Machine-learning estimates for real and hypothetical materials (not first-principles results).

When Ti₇₄Mo₅Si₂₁ glass (at.%, ρ = 2.467 g/cm³) is calculated with ML-r2SCAN+rVV10 (remark: a learned potential made the glass), the Young's modulus is 142 GPa.
When a β-Ga₁.₇₅In₀.₂₅O₃/β-Al₁.₂₅In₀.₅Ga₀.₂₅O₃ heterostructure, pseudomorphic on β-Al₀.₂₅Ga₁.₇₅O₃(010) is calculated with an ML model of a dielectric-dependent hybrid + spin-orbit coupling (remark: this method failed a lab check), the hole barrier from the first layer into the second is 0.1 eV.
When AlSi₂Bi (Pm) is calculated with ML-r2SCAN+rVV10, the plasma frequency is 3.5 eV.
When MgSe0.8125Te0.1875/MgSe on InAs(001) is calculated with ML-HSE06 + spin-orbit coupling (remark: this method failed a lab check), the hole barrier from the first layer into the second is 0.4 eV.